rhombohedral Li2CdSiTe3S2 [#146] was studied in ML-r2SCANh (remark: without LO-TO splitting), where its maximum zone-center phonon frequency (no LO-TO splitting) equals 532 cm-1. Within ML-DFT (r2SCAN), orthorhombic IrMoO5(130) surface [#36] is found to have a specific surface energy of 0.93 J/m². Within ML-r2SCAN+rVV10, the P-3m1 La2O2S (0001)/Cmcm SnSe (010) interface (remark: this method failed a lab check) is found to have an ideal work of separation (W_sep) of 0.47 J/m². Within ML-DFT (r2SCAN), hexagonal CaAlSi [#187] is found to have a ρ(300 K) of 48 μΩ cm. A dilute P impurity in cubic Mn [#225] was studied in ML-DFT (r2SCAN), where its solution energy relative to the elemental solute equals -0.69 eV. Within ML-DFT (r2SCAN), trigonal HfCu2Ta6 [#162] is found to have a B_0 of 184 GPa. orthorhombic Rb2BaSiO4 [#64] (calculated at 300 K) was studied in ML-DFT (r2SCAN), where its lattice thermal conductivity without isotope scattering equals 0.97 W/(m·K). tetragonal PaCoSi5(201) surface [#123] was studied in ML-RPBE, where its E_ad of H using RPBE equals -0.16 eV. orthorhombic SrYGa3 [#63] was studied in ML-DFT (r2SCAN), where its ρ(300 K) equals 62 μΩ cm. orthorhombic Se8SO7F16 [#31] was studied in ML-hybrid DFT (HSE06), where its estimated bandgap energy equals 5.39 eV. A substitutional Mg impurity at the Ga site in Lu3Ga5O12 garnet was studied in ML-hybrid DFT (HSE06) (remark: further charges may be stable), where its ε(0/-) − E_v equals 0.63 eV. amorphous Sb66Sm27Mg7 oxynitride with 34% N was studied in an ML model of a learned potential, where its mass density (ρ) equals 5.39 g cm⁻³.